These calculated values have been blurred a little, so none is exact.

For reference, the approximate hybrid DFT (HSE06) E_b (energy cost of separating the pair) for E_F = E_v + E_g/2 for a H–Be defect pair (Hᵢ–Be_B) in zinc-blende BN is about 2.04 eV.
For Al for Si in plane 2 (site 4, with 2 Ti and 4 Si as neighbours) at a contact of amorphous Ti0.50Si0.50 on Si, sample 9, the E_seg relative to the bulk expected from approximate HSE06+SOC is about -1.9 eV.
Based on approximate DFT (r2SCAN), the segregation energy at the most favourable site for Pb dissolved in Cu at 700 K is estimated at -1.4 eV.
Using approximate hybrid DFT (HSE06), we find that the E_b (energy cost of separating the pair) for neutral defects for a H–O defect pair (Hᵢ–O_N) in AlN is 3.5 eV.
The approximate DFT (r2SCAN) value of the average segregation energy per defect for a Σ5(310) grain boundary in Mo with O in hole 1 is about -1.65 eV.
For a system consisting of Mo migration by the interstitial mechanism in YF3 (Pnma, orthorhombic, charge +2, unpaired electrons: 2), the approximate DFT (r2SCAN) barrier to migration in the [0 1 0] direction is about 1.7 eV.
The predicted ΔE_v (PbI₂ relative to In₂Se₃-tet) for monolayer In2Se3-tet stacked on monolayer PbI₂ (remark: this method failed a lab check: barrier for holes), using approximate r2SCAN+rVV10 with HSE06 band edges, is about -0.9 eV.
The approximate r2SCAN+rVV10 result for the work of separation of a CaO (100)/Sc₂O₃ (100) junction is about 1.4 J/m^2.
Question: For migration of the As interstitial in monoclinic ZrO₂ (net charge +5), what is the upper bound on the 3D migration barrier in approximate DFT (r2SCAN)? Answer: about 2.8 eV.
With exchange and correlation described by approximate r2SCAN+rVV10, the work of separation for Cd (0001)/NiSi (111) is about 1.84 J/m^2.
The approximate hybrid DFT (HSE06) prediction for the E_seg (relative to bulk Si₀.₇₅Ge₀.₂₅) of Sb in place of Ge or Si at the interface of Si0.75Ge0.25 on Si(001) (1.69×10¹⁴ per cm²) (remark: the alloy is an ordered stand-in) is -0.03 eV.
